A fitted model's guesses for known or invented materials

ML-DFT (r2SCAN) run on Cu12Li4S14SiZr2 (P-1, no. 2) finished: estimated band gap = 1.4 eV
ML-hybrid DFT (HSE06) run on CuLi5O9Si3 (P-3m1, no. 164) finished: estimated band gap = 3.9 eV
ML-DFT (r2SCAN) run on Li2Se3Sn (Cc, no. 9) (remark: without LO-TO splitting) finished: highest phonon wavenumber at q = 0 (without LO–TO splitting) = 365 cm^-1
ML-DFT (r2SCAN) run on AuIn2 on InAlP2(001) finished: specific interfacial energy = 0.8 J/m²
ML-r2SCAN+rVV10 on a learned potential's paths run on Au3Ga2Te4 (C2/c, no. 15), vacancy-mediated gallium self-diffusion, path: the easiest finished: barrier height for migration = 1.2 eV
ML-DFT (r2SCAN) run on PdKAgBi (F-43m) finished: enthalpy of formation = -0.2 eV per atom
ML-hybrid DFT (HSE06) run on BrI6Li7 (R3, no. 146) finished: clamped-ion dielectric permittivity ε(∞) = 3.0
ML-hybrid DFT (HSE06) run on tin(II) telluride (SnTe) (Fm-3m, no. 225), (100) facet, from the bulk band edges finished: IP = 4.0 eV
ML-r2SCAN with HSE06 band edges run on Ag2CdSnTe4 (Pmn21, no. 31), indium-on-tin substitution (remark: further charges may be stable) finished: E(+/0) - E_VBM = 0.0 eV
ML-DFT (r2SCAN) run on Na3TaO4 (P2/c), neutral Ta vacancy, Ta-rich finished: formation energy E_f = 15.4 eV
ML-DFT (r2SCAN) run on Al2MnTi (P4/mmm, no. 123) finished: plasma energy ħω_p = 4.0 eV
ML-r2SCAN+rVV10 run on C9H13N3O3 (P-1, no. 2) finished: enthalpy of formation = -0.3 eV per atom